# Machine-learning estimates for possibly hypothetical materials

ML-r²SCAN run on In5Ni2Sr (Immm) finished: imaginary permittivity ε″ at 633 nm = 20.1